Surrogate-model predictions

| crystal | theory | remark | result |
|---|---|---|---|
| bcc V(100) on top of layered antiperovskite Na₄OI₂(001) | ML-predicted r²SCAN+rVV10 | this method failed a lab check: work of separation | ideal work of separation (W_sep) 0.38 J m-2 |
| orthorhombic VB(010) on top of trigonal Ti₂O(101̄0) | ML-predicted r²SCAN+rVV10 | - | ideal work of separation (W_sep) 5.29 J m-2 |
| tetragonal MoO₂(100) on top of tetragonal Mo₅Ge₃(110) | ML-predicted r²SCAN+rVV10 | - | ideal work of separation (W_sep) 2.48 J m-2 |
| Sr(001) coating on tugarinovite-structured WO₂(100) | ML-predicted r²SCAN+rVV10 | this method has passed no lab check, and failed one on pairs that react | separation work 1.59 J m-2 |